According to ML-r2SCAN+rVV10 with HSE06 band edges, the MgB7(011) (Imma)/CdSe(10-10) (P6_3mc) heterojunction has a conduction band discontinuity ΔEc (positive if higher in the film) of 1.32 eV.
According to ML-r2SCAN+rVV10 with HSE06 band edges, the SrAl4O7(110) (C2/c)/In2S3(001) (I4_1/amd) heterojunction has a conduction band discontinuity ΔEc (positive if higher in the film) of 2.45 eV.
According to ML-r2SCAN+rVV10 with HSE06 band edges, the Ag2BaGeS4(110) (I-42m)/Si(111) (Fd-3m) heterojunction has a conduction band discontinuity ΔEc (positive if higher in the film) of 0.23 eV.
At the ML-r2SCAN+rVV10 with HSE06 band edges level, the AlInN2(010) (Pmc2_1) [wurtzite (10-10)]/Ca3PN(100) (Pm-3m) heterojunction shows a conduction band discontinuity ΔEc (positive if higher in the film) of -0.85 eV.
According to ML-r2SCAN+rVV10 with HSE06 band edges, P4/nmm BaHCl(001) on I-42d CuGaSe2(110) has a conduction band discontinuity ΔEc (positive if higher in the film) of 1.83 eV.
At the ML-r2SCAN+rVV10 with HSE06 band edges level, the CaO(100) (Fm-3m)/TeO2(101) (P4_12_12) heterojunction shows a conduction band discontinuity ΔEc (positive if higher in the film) of 1.75 eV.
At the ML-r2SCAN+rVV10 with HSE06 band edges level, the LiCl(100) (Fm-3m)/PdF4(010) (Fdd2) heterojunction shows a conduction band discontinuity ΔEc (positive if higher in the film) of 5.51 eV.
According to ML-r2SCAN+rVV10 with HSE06 band edges, the LiBr(110) (Fm-3m)/CdCN2(11-20) (R-3m) heterojunction has a conduction band discontinuity ΔEc (positive if higher in the film) of 1.73 eV.
According to ML-r2SCAN+rVV10 with HSE06 band edges, the HfO2(010) (Pbca)/NaScO2(10-14) (R-3m) heterojunction has a conduction band discontinuity ΔEc (positive if higher in the film) of -0.05 eV.
According to ML-r2SCAN+rVV10 with HSE06 band edges, P2/c MgWO4(010) on P42/mnm TiO2(110) has a conduction band discontinuity ΔEc (positive if higher in the film) of 1.11 eV.
At the ML-r2SCAN+rVV10 with HSE06 band edges level, the AlGaAs2(001) (P-4m2) [zincblende (100)]/WS2(0001) (P6_3/mmc) heterojunction shows a conduction band discontinuity ΔEc (positive if higher in the film) of 0.91 eV.
According to ML-r2SCAN+rVV10 with HSE06 band edges, Fd-3m C(100) on F-43m ZnS(100) has a conduction band discontinuity ΔEc (positive if higher in the film) of 2.51 eV.
According to ML-r2SCAN+rVV10 with HSE06 band edges, the Li2O(111) (Fm-3m)/GaN(0001)A (P6_3mc) heterojunction, lattice match 3 has a conduction band discontinuity ΔEc (positive if higher in the film) of 2.49 eV.
At the ML-r2SCAN+rVV10 with HSE06 band edges level, I-42d SiO2(110) on R-3 CaPdF6(01-12) shows a conduction band discontinuity ΔEc (positive if higher in the film) of 3.87 eV.
At the ML-r2SCAN+rVV10 with HSE06 band edges level, the BN(0001) (P6_3/mmc)/Al2O3(01-12) (R-3c) heterojunction shows a conduction band discontinuity ΔEc (positive if higher in the film) of -1.67 eV.
According to ML-r2SCAN+rVV10 with HSE06 band edges, the SrF2(110) (Fm-3m)/OsAs2(001) (Pnnm) heterojunction has a conduction band discontinuity ΔEc (positive if higher in the film) of 2.90 eV.
At the ML-r2SCAN+rVV10 with HSE06 band edges level, P-3m1 Pd3P2S8(0001) on Pnna GeAsSe(001) shows a conduction band discontinuity ΔEc (positive if higher in the film) of -0.72 eV.
According to ML-r2SCAN+rVV10 with HSE06 band edges, the CsF(110) (Fm-3m)/La2O3(0001) (P-3m1) heterojunction has a conduction band discontinuity ΔEc (positive if higher in the film) of -0.17 eV.
According to ML-r2SCAN+rVV10 with HSE06 band edges, the GeO2(10-10) (P3_121)/Ca4As2O(101) (I4/mmm) heterojunction has a conduction band discontinuity ΔEc (positive if higher in the film) of -0.26 eV.
According to ML-r2SCAN+rVV10 with HSE06 band edges, the AlInP2(001) (P-4m2) [zincblende (100)]/ThNiSn(100) (F-43m) heterojunction has a conduction band discontinuity ΔEc (positive if higher in the film) of 1.09 eV.
At the ML-r2SCAN+rVV10 with HSE06 band edges level, the LiF(100) (Fm-3m)/AlInAs2(001) (P-4m2) [zincblende (100)] heterojunction shows a conduction band discontinuity ΔEc (positive if higher in the film) of 4.80 eV.
At the ML-r2SCAN+rVV10 with HSE06 band edges level, the NaTlO2(10-14) (R-3m)/InGaN2(010) (Pmc2_1) [wurtzite (10-10)] heterojunction shows a conduction band discontinuity ΔEc (positive if higher in the film) of -1.10 eV.
According to ML-r2SCAN+rVV10 with HSE06 band edges, the B(11-20) (R-3m)/AgYTe2(100) (P-42_1m) heterojunction, lattice match 2 has a conduction band discontinuity ΔEc (positive if higher in the film) of 1.07 eV.
At the ML-r2SCAN+rVV10 with HSE06 band edges level, Fd-3m MgAl2O4(111) on P212121 BaGeO3(001) shows a conduction band discontinuity ΔEc (positive if higher in the film) of 2.58 eV.
According to ML-r2SCAN+rVV10 with HSE06 band edges, the Si(111) (Fd-3m)/CsS(101) (Immm) heterojunction has a conduction band discontinuity ΔEc (positive if higher in the film) of -0.89 eV.
At the ML-r2SCAN+rVV10 with HSE06 band edges level, the Cu2CdSnTe4(001) (I-42m)/BaS3(100) (P-42_1m) heterojunction shows a conduction band discontinuity ΔEc (positive if higher in the film) of -0.57 eV.
At the ML-r2SCAN+rVV10 with HSE06 band edges level, the SnSe2(0001) (P-3m1)/KO(010) (Cmce) heterojunction shows a conduction band discontinuity ΔEc (positive if higher in the film) of -3.01 eV.
According to ML-r2SCAN+rVV10 with HSE06 band edges, the Dy2O3(110) (Ia-3)/Te2SO7(010) (Pmn2_1) heterojunction (remark: 4f levels left out) has a conduction band discontinuity ΔEc (positive if higher in the film) of 3.27 eV.
According to ML-r2SCAN+rVV10 with HSE06 band edges, the InP(111)B (F-43m)/ScN(100) (Fm-3m) heterojunction has a conduction band discontinuity ΔEc (positive if higher in the film) of 0.72 eV.
At the ML-r2SCAN+rVV10 with HSE06 band edges level, the BaTiO3(100) (P4mm)/MgWO4(010) (P2/c) heterojunction shows a conduction band discontinuity ΔEc (positive if higher in the film) of -0.39 eV.
At the ML-r2SCAN+rVV10 with HSE06 band edges level, the CaAl4O7(100) (C2/c)/Cr2O3(0001) (R-3c) heterojunction shows a conduction band discontinuity ΔEc (positive if higher in the film) of 0.14 eV.
At the ML-r2SCAN+rVV10 with HSE06 band edges level, P-4m2 Ga2AsP(112) [zincblende (110)] on R-3m Cs2O(0001) shows a conduction band discontinuity ΔEc (positive if higher in the film) of -1.24 eV.